# Surrogate-model predictions

[ML-r²SCAN] La2TaSbIClO7 (space group P42/m): hole mass = 1.6 m_e